Learned estimates of DFT results for possibly hypothetical materials (not simulated directly):

[ML-r²SCAN] Te5As4Bi (P4/mmm): imaginary part of the dielectric constant at a wavelength of 633 nm = 20.0
[ML-r²SCAN] trigonal Nb1 O6 Ti1 Y1 (P-31c): density-of-states mass md* for holes = 6.3 m0
[ML-r²SCAN] TiNi4Bi3 (Pmm2): bandwidth of hyperbolic dispersion = 0.000 eV
[ML-r²SCAN] Sc8Sn3NS3 (R-3m): Im ε_inter at ħω = 2 eV = 15.0
[ML-r²SCAN] tetragonal Au3 Ca4 Ga1 (I4/mmm): elastic modulus c66 = 24.2 GPa
[ML-r²SCAN] orthorhombic Ag2 Se2 Ti1 (Immm): daylight transmission at 10 nm thickness = 44.2 %
[ML-r2SCAN+rVV10 shifted to the HSE06 gap] orthorhombic Ag1 Al1 S1 Se1 (I2_12_12_1): η_max of an ideal 0.5 μm thick solar cell (direct transitions only) = 6.0 %
[ML-r2SCAN shifted to the HSE06 gap] orthorhombic Al1 H6 La2 O9 P3 (Pba2): predicted blueshift of the absorption onset from the bandgap = 0.102 eV
[ML-r2SCAN with HSE06's shift] amorphous Co65Hf30Zn5 oxide (remark: a learned potential made the glass; this method failed a lab check): n (λ = 633 nm) = 2.072
[ML-r²SCAN] tetragonal Ge2 In1 Ir5 La2 (P4/mbm): bandwidth of hyperbolic dispersion = 0.000 eV
[ML-r2SCAN+rVV10] amorphous Y87Si13 oxide (remark: a learned potential made the glass): mean bond length = 2.237 Å
[ML-r2SCAN+rVV10] BiFe3O2(MnO3)2I (Pmmn), at 300 K: volumetric heat capacity at constant volume = 2.47 MJ/(m³ K)
[ML-r²SCAN] rhombohedral C6 Hf1 Sc8 (R-3): elastic modulus c13 = 41 GPa
[ML-r2SCANh] monoclinic Al31 B1 Ge16 S16 (P2): mass density = 3.02 g/cm³
[ML-r²SCAN] HoScMg (Pnma): atomization energy per atom with SOC = 3.27 eV per atom
[ML-r²SCAN] orthorhombic Ag3 Au3 Cr1 Rh2 (Pmc2_1): Im ε_inter at ħω = 2 eV = 19.9
[ML-r²SCAN] hexagonal B12 Cs2 Na4 O21 (P-6m2): band gap Eg neglecting spin-orbit coupling (r2SCAN) = 5.05 eV
[ML-r²SCAN] cubic Ca6 N1 O1 Sn2 (Fm-3m): electronic density of states at the Fermi level N(EF) = 0.501 per eV per atom
[ML-r2SCAN+U] rhombohedral Cr2 O11 Sb2 (R32): separation between the lowest conduction band and the next one of the same spin = 0.02 eV
[ML-r²SCAN] Na2ZnH4 (P213): vibrational free energy F_vib at T = 298 K = 79 meV/atom
[ML-r²SCAN] monoclinic In2 Mg3 Sr1 (C2/m): solar absorptance αs (opaque) = 35.5 %
[ML-r²SCAN] tetragonal Al1 Co2 Mn1 (P4/mmm): ωp,min = 2.60 eV
[ML-r²SCAN] Mn (Im-3m): vibrational free energy F_vib at T = 200 K = 11.0 meV/atom
[ML-r²SCAN] tetragonal Co3 Ga2 Mo1 (P4/mmm): d ln μ/d ln V of the magnetic moment μ = 2.83
[ML-r²SCAN] ZrPdO4 (P2/c): vibrational free energy F_vib at T = 298 K = 49 meV/atom
[ML-r²SCAN] tetragonal Ba1 K2 O4 Os1 (I-4m2): formation energy with SOC = -1.82 eV per atom
[ML-r2SCAN+rVV10] monoclinic Cs6 H1 I5 (C2/m): electron density-of-states effective mass = 1.04 m0
[ML-r²SCAN] orthorhombic Ba1 Bi1 Br1 O2 (Cmcm): electron Fröhlich parameter αe = 3.18
[ML-r2SCAN+rVV10 and r2SCAN] HgZnTe2 (Pmn21): highest LO frequency of the IR-active modes = 191 1/cm
[ML-r2SCAN+rVV10] hexagonal Ag1 Na5 P2 (P6_3/mmc): me* in the ab plane = 0.40 m0
[ML-r²SCAN] trigonal Cu1 K1 Li1 O4 P1 (P3_2): m* of holes parallel to the (001) plane = 19.8 m0
[ML-r2SCAN+rVV10 shifted to the HSE06 gap] orthorhombic ordered K0.2Cs0.8Br (Immm): Δn at 589 nm = 0.0014